{"formula": "Sn3O4F4", "sg": "P-1", "case": "antisite oxygen on the fluorine sublattice (OF)", "xc": "ML-hybrid DFT (HSE06)", "remark": "further charges may be stable", "acceptor ionization energy (−/0) [eV]": 2.03}
{"formula": "MgGeAs2", "sg": "Pna21", "case": "antisite germanium on the arsenic sublattice (GeAs)", "xc": "ML-r²SCAN with HSE06 band edges", "remark": "further charges may be stable", "acceptor ionization energy (−/0) [eV]": 0.60}
{"formula": "SnCuLa3Se7", "sg": "P63", "case": "tin-site aluminum (AlSn)", "xc": "ML-r²SCAN+rVV10 with HSE06 band edges", "remark": "further charges may be stable", "acceptor ionization energy (−/0) [eV]": 0.17}
{"formula": "TaMg2N3", "sg": "C2/m", "case": "magnesium-site lithium (LiMg)", "xc": "ML-hybrid DFT (HSE06)", "remark": "further charges may be stable", "acceptor ionization energy (−/0) [eV]": 0.00}